# Estimates from a network trained on simulations for known or invented materials

According to ML-DFT-r2SCAN, PbGa2S4 (Fddd) has a bulk modulus K of 41.4 GPa.